Calculated results with some random noise added

{"formula": "polar orthorhombic HfO2", "case": "Al on Hf's site next to Si on Hf's site", "xc": "approximate HSE06", "location of ε(0/-1) above the valence band edge [eV]": 1.1}
{"formula": "α-Al2O3", "case": "nearest-neighbor pair of Hf at an Al site and a Ge_Al substitution", "xc": "approximate HSE06", "binding energy (positive if they attract) (Ge_Al(-1) + Hf_Al(+1) → Ge_Al–Hf_Al(0)) [eV]": 1.46}
{"formula": "α-quartz SiO2", "case": "P occupying one Si site with the H interstitial as its nearest neighbour", "xc": "approximate HSE06", "remark": "P_Si–H_i(+2) is lower with its parts further apart", "binding energy for E_F pinned at the valence band's top [eV]": -1.54}
{"formula": "4H-SiC", "case": "Ga_Si-Si_C complex", "xc": "approximate HSE06", "remark": "Ga_Si–Si_C(+5) can rearrange into a lower defect; Ga_Si–Si_C(+5) may not be converged; Ga_Si–Si_C can rearrange into a lower defect", "pair binding energy (Ga_Si(0) + Si_C(+1) + 4 h⁺ → Ga_Si–Si_C(+5)) [eV]": 1.29}